Neural-network predictions for real and hypothetical materials (not calculations):

compound  space group  system  method  energy of formation [eV]
hexagonal PbBa6Mn2Pd3O18  No. 176  neutral O vacancy, μ_O at the O-rich limit  ML-r²SCAN+U  1.70
CaNi3O6  R-3  neutral O vacancy, O-rich  ML-r²SCAN+U  1.35
monoclinic Ba2MgZn2NiAu  No. 12  neutral Zn vacancy, μ_Zn at the Zn-rich limit  ML-r²SCAN  0.82
monoclinic Y4B3Rh2C4  No. 12  neutral C vacancy, μ_C at the C-rich limit  ML-r²SCAN  0.90
hexagonal indium ruthenium oxide InRuO3  No. 189  neutral O vacancy, μ_O at the O-rich limit  ML-r²SCAN  3.68
Be2PtO3  P42/mmc  neutral Pt vacancy, Pt-rich  ML-r²SCAN  0.92
tetragonal calcium lutetium yttrium nitride CaLu3Y4N8  No. 139  neutral N vacancy, μ_N at the N-rich limit  ML-r²SCAN  -0.10
hexagonal zirconium titanium tin nitride ZrTiSnN  No. 186  neutral N vacancy, μ_N at the N-rich limit  ML-r²SCAN  3.99